Surrogate-model predictions for known or invented materials (not simulated directly):

AlF3(01−12)/Pt3Sn(111) interface
functional: ML-r²SCAN+rVV10 with HSE06 band edges
electron barrier: 2.16 eV

NaCe2N3 (space group Cc)
functional: ML-r²SCAN
electron effective mass: 19.5 electron masses

Bi6O5F8 (space group P1)
functional: ML-r²SCAN
hole mass: 8.9 m_e

K2CdTiSe4 (space group C2221)
functional: ML-r²SCAN
formation energy: -1.25 eV per atom

Sn2Nb2O5 (space group P21)
functional: ML-r²SCAN+rVV10
shear modulus: 40.6 GPa

Pb0.5Ba0.5ZrO3/NaSbO3 interface, (001) orientation, at the in-plane lattice constant of SrTiO3
functional: an ML model of a dielectric-dependent hybrid+SOC
remark: this method failed a lab check
electron barrier from the first layer into the second: -2.12 eV

MgLu/ZrO2 interface
functional: ML-r²SCAN
remark: a learned potential made the glass
unrelaxed work of separation: 3.64 J/m²

amorphous As0.57Se0.28Si0.15
functional: ML-r²SCAN+rVV10
remark: a learned potential made the glass
formation energy: -0.06 eV/atom

Li8Te3S (space group I4/mmm), neutral sulfur vacancy (VS), sulfur-rich environment
functional: ML-r²SCAN
formation energy: 5.07 eV

amorphous Ge28Sb17S26Te29
functional: ML-r²SCAN+rVV10
remark: a learned potential made the glass
density: 4.84 g/cm³

LiCaP (space group Pnma)
functional: ML-optB86b-vdW
formation energy: -1.12 eV per atom

Rh(001) on Nb2C(01−12) (anti-CdI2 structure)
functional: ML-r²SCAN+rVV10
remark: this method failed a lab check
work of separation: 4.83 J/m²

KNb0.25Ta0.75O3/SrZrO3 interface, (001) orientation, at the in-plane lattice constant of LaInO3
functional: an ML model of a dielectric-dependent hybrid+SOC
remark: this method failed a lab check
hole barrier from the first layer into the second: 0.56 eV

Zr2Si/In2AsP(110) interface
functional: ML-r²SCAN
interface energy: 0.07 J/m²

amorphous Ge63In29Ir8 oxide
functional: ML-r²SCAN+rVV10
remark: a learned potential made the glass
formation energy: -1.74 eV/atom

ZrSiSe/single-layer MoTe2 junction
functional: ML-r²SCAN+rVV10
unrelaxed work of separation: 0.31 J/m²